Estimates for ideal, clean interfaces

Task: estimate the ML-r2SCAN+rVV10 result for Co$_2$MnGe(110) on a Pd$_{20}$Te$_7$(01$\bar{1}$2) substrate.
Answer: work of separation per unit area 2.9 J/m^2

Q: What does ML-r2SCAN+rVV10 give for AlGaN$_2$(100) [wurtzite (11-20)] on a Ba$_3$GeO(010) substrate?
A: The work of separation per unit area is 1.3 J/m^2.

Task: estimate the ML-r2SCAN+rVV10 result for TaBO$_4$(110) on a NbBO$_4$(110) substrate.
Answer: work of separation per unit area 1.2 J/m^2

Q: What does ML-r2SCAN+rVV10 give for Pm-3m LaCd(110) on C2/c LaNbO4(010) (remark: this method failed a lab check: work of separation)?
A: The work of separation per unit area is 1 J/m^2.